Rb2Cu2GeS4 in Fddd / ML-r2SCAN shifted to the HSE06 gap / direct absorption at 589 nm 0.0 per μm
MoSb2O6 in Aea2 / ML-r2SCAN shifted to the HSE06 gap / direct absorption at 589 nm 0.0 per μm
orthorhombic yttrium oxysulfide in Pnnm / ML-r2SCAN shifted to the HSE06 gap / direct absorption at 589 nm 0.0 per μm
trigonal Zn₃Si₄(PO₄)₆ in P321 / ML-r2SCAN+U shifted to the HSE06 gap / direct absorption at 589 nm 0.0 per μm